Estimates for ideal, clean interfaces

ML-predicted r2SCAN+rVV10 predicts that the orthorhombic YGe3(010)/cubic Ag(111) interface has a work of separation (WoS) of 2 J/m2.
ML-predicted r2SCAN+rVV10 predicts that the Sn(100)/CaMoO4(001) interface (remark: this method failed a lab check: a work of adhesion's change between two substrates) has an interfacial cleavage energy of 0.33 J/m2.
ML-predicted r2SCAN+rVV10 predicts that the cubic Ir(100)/cubic TiW(100) [bcc (100)] interface has a work of separation (WoS) of 6.54 J/m2.
ML-predicted r2SCAN+rVV10 gives the monoclinic TaSe3(10-1)/cubic LaBi(100) interface a work of separation (WoS) of 0.55 J/m2.
ML-predicted r2SCAN+rVV10 gives the rhombohedral Cs2O(0001)/cubic KI(100) interface a work of separation (WoS) of 0.18 J/m2.
ML-predicted r2SCAN+rVV10 gives the orthorhombic YGe3(010)/hexagonal Nb2GaC(0001) interface a work of separation (WoS) of 4.63 J/m2.
ML-predicted r2SCAN+rVV10 gives the cubic PdCu3(111)/hexagonal AlN(10-10) interface (remark: this method failed a lab check: work of separation) a work of separation (WoS) of 2.17 J/m2.
ML-predicted r2SCAN+rVV10 gives the cubic TlCl(110)/tetragonal Cu2ZnGeSe4(001) interface a work of separation (WoS) of 0.51 J/m2.
ML-predicted r2SCAN+rVV10 predicts that P42/mnm IrO2(100) on Pm-3m NiAl(110) has a work of separation (WoS) of 3.41 J/m2.
ML-predicted r2SCAN+rVV10 gives the cubic Li2AgSb(110)/tetragonal CuGaS2(101) interface a work of separation (WoS) of 0.91 J/m2.
ML-predicted r2SCAN+rVV10 predicts that the hexagonal Ti3AlC2(0001)/tetragonal NdOBr(001) interface (remark: this method failed a lab check: work of separation) has a work of separation (WoS) of 0.91 J/m2.
ML-predicted r2SCAN+rVV10 gives the orthorhombic NiSb2(010)/tetragonal Mo3B2(110) interface a work of separation (WoS) of 2.86 J/m2.
ML-predicted r2SCAN+rVV10 predicts that the orthorhombic Hf3AlN(021)/tetragonal TiGa3(112) interface has a work of separation (WoS) of 3.19 J/m2.
ML-predicted r2SCAN+rVV10 predicts that Fd-3m YNi2(100) on R32 Ni3S2(10-11) has a work of separation (WoS) of 2.53 J/m2.
ML-predicted r2SCAN+rVV10 gives the hexagonal Ru(0001)/cubic SiC2N4(110) interface (remark: this method failed a lab check: work of separation) a work of separation (WoS) of 0.87 J/m2.
ML-predicted r2SCAN+rVV10 predicts that Cmcm BaPdS2(010) on P4/nmm LaSF(001) has a work of separation (WoS) of 0.42 J/m2.